Formula	Space group	Theory	Remark	Result
junction between In0.25Ga0.75As0.8125P0.1875 and In0.375Al0.125Ga0.5As0.5625P0.4375 on a (110) Ge substrate	-	ML-HSE06 with spin–orbit coupling	this method failed a lab check	electron barrier from the first layer into the second 0.17 eV
Sr3Mn6Co2P8	P-3m1, No. 164	ML-r2SCAN	-	energy of formation -0.85 eV per atom